K2SnO2 (space group Immm)
functional: ML-r2SCAN
effective mass of electrons: 0.9 m0

MgZn$_3$Ga$_{16}$Pt$_4$S$_{32}$ (space group P$\bar{1}$)
functional: ML-r2SCAN+rVV10 and HSE06
low-frequency dielectric constant: 9